Estimates for ideal, clean interfaces

| compound | theory | remark | ideal work of separation (W_sep) [J m-2] |
|---|---|---|---|
| MoO2(100) (P21/c) on an AgCoO2(0001) (P63/mmc) substrate | ML-r²SCAN+rVV10 | this method failed a lab check: work of separation | 1.34 |
| Cs(110) (Im-3m) on a Ti2AlN(10-10) (P63/mmc) substrate | ML-r²SCAN+rVV10 | - | 0.51 |
| BaZnF4(110) (Cmc21) on a RbTbSe2(0001) (R-3m) substrate | ML-r²SCAN+rVV10 | - | 0.54 |
| TiW(110) (Fd-3m) [bcc (110)] on an InAs(100) (F-43m) substrate | ML-r²SCAN+rVV10 | this method failed a lab check: work of separation | 2.75 |
| TaB2(10-12) (P6/mmm) on a Tl(10-10) (P63/mmc) substrate | ML-r²SCAN+rVV10 | - | 1.96 |
| NdMg2(110) (Fd-3m) on a CaCrO4(101) (I41/amd) substrate | ML-r²SCAN+rVV10 | this method failed a lab check: work of separation | 3.02 |
| LaSe(100) (Fm-3m) on a 6H SiC(10-10) substrate | ML-r²SCAN+rVV10 | this method failed a lab check: work of separation | 2.52 |
| Mo3Si(100) (Pm-3n) on a ZrO2(110) (Pca21) substrate | ML-r²SCAN+rVV10 | this method failed a lab check: work of separation | 2.39 |
| Ru2Si(001) (Pnma) on a Rh(110) (Fm-3m) substrate | ML-r²SCAN+rVV10 | - | 4.52 |
| ZnF2(110) (P42/mnm) on a BaZnF4(110) (Cmc21) substrate | ML-r²SCAN+rVV10 | - | 0.72 |
| CoB(110) (Pnma) on an AgLaOS(102) (P4/nmm) substrate | ML-r²SCAN+rVV10 | this method failed a lab check: work of separation | 1.86 |
| TiRu(111) (Pm-3m) on a ZnTiO3(0001) (R-3) substrate | ML-r²SCAN+rVV10 | this method failed a lab check: work of separation | 2.58 |